Rough figures, taken from calculations and perturbed at random

* monoclinic HfO2, complex of Nb on the Hf site and Sc on the Hf site: approximate HSE06 binding energy of the pair in charge state +1 0.17 eV
* Cu2O (Pn-3m), H interstitial immediately neighbouring the Na_Cu substitutional defect: approximate HSE06 charge-neutral pair binding energy -0.21 eV